Calculated results with some random noise added

Compound  Space group  System  Functional  Result
silicon  -  Zn_Si-O_i complex  approximate HSE06  -1/-2 charge-state transition energy above the VBM 1.14 eV
4H-SiC  P63mc  Ti at a site normally held by Si as a nearest neighbour of a vacant C site  approximate HSE06  transition level for +1/0 relative to the VBM 1.52 eV